Machine-learning estimates, not calculations

formula  system  theory  remark  result
alpha-alumina  nearest-neighbor F_O–P_O pair  ML-predicted HSE06  shallow levels aren't counted  E_CBM - E(0/-2) 0.47 eV
c-indium oxide  nearest-neighbor B_In–Li_In pair  estimated HSE06  shallow levels aren't counted  E_CBM - E(+2/+1) 2.12 eV